Surrogate-model predictions

ML-r²SCAN+rVV10 run on Pb(001) on ZrO2-ended BaZrO3(001) (cubic perovskite structure) (remark: this method failed a lab check: a work of adhesion's change between two substrates) finished: work of separation = 0.53 J/m²
ML-r²SCAN+rVV10 run on La(001) on MgCO3(10−14) (calcite structure) (remark: this method failed a lab check: a work of adhesion's change between two substrates) finished: work of separation = 0.61 J/m²
ML-r²SCAN+rVV10 run on Fe(110) on a Hf3Al3C5(0001) substrate finished: work of separation = 3.39 J/m²
ML-r²SCAN+rVV10 run on P-3m1 Sb2Te(0001) on P63/mmc SrIn2P2(0001) (remark: this method failed a lab check: work of separation) finished: work of separation = 1.21 J/m²